## InHgTlCl2 (P2_1/m, no. 11)
ML-HSE06 results
estimated bandgap: 1.50 eV

## SnAl2ZnAs4 (I-4, no. 82)
an ML model of an optimally tuned hybrid with spin-orbit coupling results
estimated bandgap: 1.64 eV

## Mn3Ba5O12Cl (P6_3/m, no. 176)
ML-HSE06 results
estimated bandgap: 3.60 eV

## PdNi6O8 (Fm-3m, no. 225)
ML-HSE06 results
estimated bandgap: 3.24 eV

## Cu4Th6S7Br7 (C2, no. 5)
ML-G0W0 with spin-orbit coupling results
estimated bandgap: 0.95 eV

## Ge8Bi2W4O31 (P-1, no. 2)
ML-GW (G0W0@r²SCAN) results
estimated bandgap: 4.35 eV

## Ga7Ag8LaO16 (R-3m, no. 166)
ML-HSE06 results
estimated bandgap: 2.05 eV

## TaHf3AlSr5Si5O25 (P-1, no. 2)
ML-HSE06 results
estimated bandgap: 5.93 eV

## Sr2Pd4(NH2)3F9 (Pmn21)
ML-HSEsol results
estimated bandgap: 1.42 eV

## YB3O6 (R32, no. 155)
ML-HSE06 results
estimated bandgap: 7.04 eV

## ScLi3I6 (P31m, no. 157)
ML-HSE06 results
estimated bandgap: 3.29 eV

## WCdZn2O6 (P2_1, no. 4)
an ML model of an optimally tuned hybrid with spin-orbit coupling results
estimated bandgap: 4.19 eV

## Pb4Hg3Ag4ReLi4Se16 (R3, no. 146)
ML-HSE06 results
estimated bandgap: 0.09 eV

## CdSc4ZrAs6O24 (Cm, no. 8)
ML-evGW0 results
estimated bandgap: 6.79 eV

## Si12H14NaF6N6As (C2/c, no. 15)
ML-HSE06 results
estimated bandgap: 3.67 eV

## CaSbP (Pm, no. 6)
ML-HSE06 results
estimated bandgap: 0.00 eV

## AgSbS3 (Cmc2_1, no. 36)
ML-HSE06 results
estimated bandgap: 0.61 eV

## Cu16Sc3TmO14 (P4/mmm, no. 123)
ML-HSE06 results
remark: 4f levels left out
estimated bandgap: 1.83 eV

## Hf4NaO7N (Cm, no. 8)
ML-HSE06 results
estimated bandgap: 5.19 eV

## Ag23TlTe8F8 (P1, no. 1)
ML-evGW0 results
estimated bandgap: 0.97 eV

## YCsSiSe4 (P2_1, no. 4)
ML-HSE06 results
estimated bandgap: 3.18 eV

## GaScZn2S5 (R3m, no. 160)
ML-HSE06 results
estimated bandgap: 1.60 eV

## LiAgPtF6 (P-31c)
ML-HSE06 results
estimated bandgap: 3.77 eV

## ScCSe3 (R-3)
ML-HSE06 results
estimated bandgap: 1.91 eV

## AlSr2Si3 (Imm2, no. 44)
ML-HSE06 results
estimated bandgap: 0.00 eV

## In4AgLa5 (Pm, no. 6)
ML-HSE06 results
estimated bandgap: 0.00 eV

## Sn3K2O7 (Pnma, no. 62)
ML-HSE06 results
estimated bandgap: 3.55 eV

## Sn3S11P2 (P-3c1, no. 165)
ML-HSE06 results
estimated bandgap: 2.11 eV

## C24H34O2S2 (P-1)
ML-HSE06 results
estimated bandgap: 3.78 eV

## ScLu3S6 (R3, no. 146)
ML-G0W0 with spin-orbit coupling results
estimated bandgap: 3.60 eV

## PbSiTeO6 (P312, no. 149)
ML-HSE06 results
estimated bandgap: 3.86 eV

## RbKAgO4V (P2, no. 3)
ML-GW (G0W0@r²SCAN) results
estimated bandgap: 4.77 eV